Estimates from a network trained on simulations for materials that may not exist:

ML-DFT-HSE06 run on MgMn2ZnBi8S16 in #5 finished: ε_∞ = 9.4
ML-r2SCAN+rVV10 run on SrGa2GeN4 in #121, temperature: 300 finished: mean κ_lat at 300 K with no phonon–isotope scattering (r2SCAN phonon BTE) = 17.3 W/m-K
ML-r2SCAN+rVV10 run on Ni4Co3V9N36Cl32 in #1 finished: formation enthalpy = -0.69 eV per atom
ML-DFT-r2SCAN run on amorphous SiO2/HfO2 with a mixed-oxide dipole layer (75% La, 25% Rb) (remark: a learned potential made the glass; this method failed a lab check; the HfO2 is largely crystalline) finished: gate threshold voltage shift = -1.021 V
ML-r2SCAN with HSE06 band edges run on AgZn2GaO4 in #121, Ni substituting for Zn (NiZn) (remark: further charges may be stable) finished: donor level (+/0) above E_v = 0.74 eV
ML-r2SCAN+rVV10 run on graphite/monolayer WSSe (Se side down) finished: work of adhesion W_adh for rigid separation = 0.33 J/m^2
ML-r2SCAN+rVV10 run on CaSc2Sb2O in #123 finished: K_0 = 72 GPa
ML-r2SCAN+rVV10 run on PbTh2O6(0001) in #162 finished: surface formation energy = 1.06 J/m^2
ML-r2SCAN with HSE06 band edges run on CrB on Si(001) (remark: this method failed a lab check) finished: n-type barrier height = 0.57 eV
ML-r2SCAN+rVV10 run on CsSe3S3 in #198 finished: shear modulus = 5.1 GPa
ML-r2SCAN+rVV10 run on a-TeO2–MgO (53 mol% TeO2, 47 mol% MgO) (remark: a learned potential made the glass) finished: per-atom formation energy = -1.84 eV per atom
ML-r2SCAN+rVV10 run on ZrSiSe/monolayer SnSe2 finished: work of adhesion W_adh for rigid separation = 0.25 J/m^2
ML-DFT-r2SCAN run on LaPd3/ZnSe(001) finished: specific interfacial energy = -0.32 J/m^2
ML-DFT-r2SCAN run on TlTc on amorphous SiO2 (remark: a learned potential made the glass) finished: work of adhesion W_ad for rigid separation = 0.14 J/m^2
ML-DFT-HSE06 run on La2Ta3O8S2 in Pnnm, interstitial H (remark: further charges may be stable) finished: acceptor level (0/-) above E_v = 1.12 eV
ML-r2SCAN+rVV10 with HSE06 band edges run on Ag2ZnSiS4(010) with a V3Sn(111) overlayer (remark: this method failed a lab check) finished: n-type barrier height = 1.17 eV
ML-DFT-PBEsol run on PdAuSe4(101) in #12 finished: WF = 5.22 eV
ML-DFT-r2SCAN run on TiTaC2(100) in #141 finished: WF = 3.63 eV
ML-DFT-HSE06 run on LaAtO2 in #166 finished: estimated band gap = 1.73 eV
ML-DFT-r2SCAN run on Ni2Si/InAlAs2(001) finished: specific interfacial energy = 1.47 J/m^2
ML-DFT-HSE06 run on Rb2Y2Te3Se(01-11) in #156, from the bulk band edges finished: valence band maximum below the vacuum level = 4.50 eV
ML-r2SCAN+rVV10 run on amorphous Ni71Ta21Si8 oxide (remark: a learned potential made the glass) finished: elastic modulus = 101 GPa
an ML model of the study of a defect (r2SCAN, against HSE06's band edges) run on Sr6Mg2Ge11O30 in #2, Cl substituting for O (ClO) (remark: further charges may be stable) finished: E_f(defect) at E_F = (E_V + E_C)/2 for the most favorable chemical potentials = 1.00 eV
ML-HSE06 on a learned potential's paths run on NiCl2 in #166, Cl vacancy (V_Cl) diffusion, ion charge: -1, path: the easiest finished: migration barrier = 1.10 eV